Estimated by a model fitted to DFT

fluorite-type NiSi2, V_Si-mediated Pt_Si diffusion
functional: ML-estimated r2SCAN meta-GGA
migration barrier: 2.09 eV

Cu2O [Pn-3m], Hf migration by the interstitial mechanism, cuprite, charge +1
functional: ML-predicted r2SCAN meta-GGA
migration barrier: 0.64 eV

ordered zinc-blende InGaAs2, Mo_i diffusion, +1 charge state
functional: ML-r2SCAN meta-GGA
migration barrier: 0.66 eV

orthorhombic Si2N2O, Zn_i diffusion, +1 charge state
functional: surrogate r2SCAN meta-GGA
migration barrier: 0.51 eV

Si, V_Si-mediated Fe_Si diffusion, +1 charge state
functional: ML-estimated HSE06 hybrid DFT
migration barrier: 1.31 eV

ZrO2 [P21/c], Cl migration by the interstitial mechanism, monoclinic, charge +3
functional: surrogate r2SCAN meta-GGA
migration barrier: 2.11 eV

4H-SiC, P_i diffusion, +1 charge state
functional: ML-predicted r2SCAN meta-GGA
migration barrier: 1.73 eV

fluorite-type CoSi2, V_Si-mediated Cr_Si diffusion
functional: surrogate r2SCAN meta-GGA
migration barrier: 1.81 eV

rhombohedral LiTaO3, In_i diffusion, +3 charge state
functional: surrogate r2SCAN meta-GGA
migration barrier: 2.34 eV

Nb, V_Nb-mediated Fe_Nb diffusion
functional: surrogate r2SCAN meta-GGA
migration barrier: 1.11 eV

ordered zinc-blende SiGe, P_i diffusion, neutral
functional: estimated r2SCAN meta-GGA
migration barrier: 0.66 eV

bixbyite Sc2O3, B_i diffusion, -1 charge state
functional: ML-predicted r2SCAN meta-GGA
migration barrier: 1.96 eV

Au, V_Au-mediated Hf_Au diffusion
functional: ML-estimated r2SCAN meta-GGA
migration barrier: 1.03 eV

bixbyite Y2O3, Cu_i diffusion, neutral
functional: ML-HSE06 hybrid DFT
migration barrier: 0.77 eV

rhombohedral LaAlO3, Sn_i diffusion, +2 charge state
functional: ML-HSE06 hybrid DFT
migration barrier: 1.51 eV

ZnO, Co_i diffusion, +1 charge state
functional: estimated r2SCAN meta-GGA
migration barrier: 0.69 eV